Learned estimates of DFT results for materials that may not exist (not first-principles results):

We ran ML-r²SCAN on Sn5AuGe (space group #156) and found that its room-temperature resistivity is 35 μΩ·cm.
When a (110)-oriented SrKP surface (space group #129) is calculated with ML-r²SCAN, the VBM depth below vacuum is 2.5 eV.
When amorphous 36.1In2O3–39.5SiO2–15SnO2–9.5ZnO (mol%) is calculated with ML-r2SCAN with HSE06's shift (remark: a learned potential made the glass; this method failed a lab check), the predicted E_g (Tauc) is 2.9 eV.
When AgFe2Pm2S7 (space group #14) is calculated with ML-evGW0 (remark: 4f levels left out), the predicted E_gap is 0.8 eV.